Estimates for ideal, clean interfaces

ML-estimated r²SCAN+rVV10 run on P6422 TaSi2(10-11) on Fm-3m La(100) finished: work of separation = 3 J/m²
ML-estimated r²SCAN+rVV10 run on film of bcc tungsten(110) on scheelite-type CaZnF4(101) (remark: this method failed a lab check: work of separation) finished: work of separation = 1.4 J/m²
ML-estimated r²SCAN+rVV10 run on film of cubic cadmium telluride (110) on tetragonal manganese(II) fluoride (110) finished: work of separation = 0.4 J/m²
ML-estimated r²SCAN+rVV10 run on I41/amd ZrSiO4(100) on F-43m LuNiSb(110) finished: work of separation = 1.8 J/m²
ML-estimated r²SCAN+rVV10 run on Fm-3m Ir2P(111) on Cmc21 Al4CO4(110) (remark: this method failed a lab check: work of separation) finished: work of separation = 1 J/m²
ML-estimated r²SCAN+rVV10 run on film of cubic V3Sn(100) on rhombohedral gallium fluoride (10-14) (remark: this method failed a lab check: work of separation) finished: work of separation = 1.8 J/m²
ML-estimated r²SCAN+rVV10 run on film of hexagonal niobium nitride (10-12) on tetragonal PZT 50/50 (110) [perovskite (100)] (remark: this method failed a lab check: work of separation) finished: work of separation = 3.2 J/m²
ML-estimated r²SCAN+rVV10 run on P-6m2 WC(10-11) on Im-3m W(111) finished: work of separation = 5.9 J/m²
ML-estimated r²SCAN+rVV10 run on beryllium(0001)–zinc aluminate (001) interface (remark: this method failed a lab check: a work of adhesion's change between two substrates) finished: work of separation = 0.9 J/m²
ML-estimated r²SCAN+rVV10 run on Pm-3n V3Si(100) on Cmce KO(010) (remark: this method failed a lab check: work of separation) finished: work of separation = 3.5 J/m²
ML-estimated r²SCAN+rVV10 run on film of cubic TiRu(110) on pyrite-type platinum diarsenide (110) (remark: this method failed a lab check: work of separation) finished: work of separation = 3.5 J/m²
ML-estimated r²SCAN+rVV10 run on film of orthorhombic Fe3Al2Si4(010) on fcc copper(100) finished: work of separation = 3.2 J/m²
ML-estimated r²SCAN+rVV10 run on Pt3Sn(111)–N-terminated ε-TaN-structured tantalum nitride (11−21) interface (remark: this method has passed no lab check, and failed one on pairs that react) finished: work of separation = 2.5 J/m²
ML-estimated r²SCAN+rVV10 run on film of fcc palladium(100) on zinc-blende zinc telluride (110) (remark: this method failed a lab check: work of separation) finished: work of separation = 2 J/m²
ML-estimated r²SCAN+rVV10 run on film of orthorhombic diniobium carbide (100) on hexagonal LaCu2(10-11) finished: work of separation = 2.9 J/m²
ML-estimated r²SCAN+rVV10 run on film of hexagonal niobium gallium carbide (0001) on tetragonal tin(100) finished: work of separation = 3.2 J/m²
ML-estimated r²SCAN+rVV10 run on film of cubic neodymium monoselenide (100) on monoclinic Ni3Sn4(100) finished: work of separation = 2 J/m²
ML-estimated r²SCAN+rVV10 run on film of hexagonal magnesium(10-11) on rhombohedral RbTmS2(10-14) (remark: this method failed a lab check: work of separation) finished: work of separation = 0.8 J/m²
ML-estimated r²SCAN+rVV10 run on film of hexagonal vanadium diboride (10-12) on tetragonal ditantalum silicide (101) finished: work of separation = 4.5 J/m²
ML-estimated r²SCAN+rVV10 run on P63/mmc Dy(0001) on F-43m GaP(110) (remark: this method failed a lab check: work of separation) finished: work of separation = 2.5 J/m²
ML-estimated r²SCAN+rVV10 run on film of δ-NbN(100) on tetragonal platinum(II) sulfide (100) (remark: this method failed a lab check: work of separation) finished: work of separation = 1.8 J/m²
ML-estimated r²SCAN+rVV10 run on film of trigonal lanthanum oxide (01-11) on rhombohedral thallium bismuth telluride (0001) finished: work of separation = 0.3 J/m²
ML-estimated r²SCAN+rVV10 run on film of hexagonal titanium(10-11) on 4H silicon carbide (0001)A (remark: this method failed a lab check: work of separation) finished: work of separation = 6.7 J/m²
ML-estimated r²SCAN+rVV10 run on film of NaTl-type LiGa(111) on cubic barium sulfide (100) (remark: this method failed a lab check: work of separation) finished: work of separation = 0.6 J/m²